Surrogate-model predictions

- CuAu-type NbIr(100) on chalcopyrite MgGeP2(100): ML-r²SCAN+rVV10 (remark: this method failed a lab check: work of separation) work per unit area to separate the interface into two free surfaces 3.39 J/m²
- t-HfO2(101) on cubic PbS(110): ML-r²SCAN+rVV10 work per unit area to separate the interface into two free surfaces 0.63 J/m²
- orthorhombic WTe2(001) on α-Co2Si(100): ML-r²SCAN+rVV10 work per unit area to separate the interface into two free surfaces 1.68 J/m²
- P-3m1 ZrTe2(0001) on I4/mmm WSi2(110): ML-r²SCAN+rVV10 work per unit area to separate the interface into two free surfaces 0.93 J/m²
- orthorhombic Cu3Sn(100) on D03 LaMg3(111): ML-r²SCAN+rVV10 work per unit area to separate the interface into two free surfaces 2.27 J/m²
- body-centered cubic Na(110) on triclinic CaGe2O5(010): ML-r²SCAN+rVV10 (remark: this method failed a lab check: work of separation) work per unit area to separate the interface into two free surfaces 0.74 J/m²
- tetragonal CuGaS2(101) on monoclinic MgGeO3(11-1): ML-r²SCAN+rVV10 work per unit area to separate the interface into two free surfaces 0.61 J/m²
- Y(0001)/AlPO4(10−12) (berlinite structure): ML-r²SCAN+rVV10 (remark: this method failed a lab check: a work of adhesion's change between two substrates) reversible work per unit area to separate the interface into two free surfaces 1.94 J/m²
- P4/mmm NbIr(100) on P6/mmm TaB2(0001): ML-r²SCAN+rVV10 work per unit area to separate the interface into two free surfaces 5.8 J/m²
- orthorhombic HfSi(210) on B1 NdTe(100): ML-r²SCAN+rVV10 work per unit area to separate the interface into two free surfaces 1.31 J/m²
- InSe(0001) (P63/mmc) on monoclinic BiSe2(10-1): ML-r²SCAN+rVV10 work per unit area to separate the interface into two free surfaces 0.21 J/m²
- hexagonal MnAs(10-10) on tetragonal MoSi2(110): ML-r²SCAN+rVV10 work per unit area to separate the interface into two free surfaces 1.95 J/m²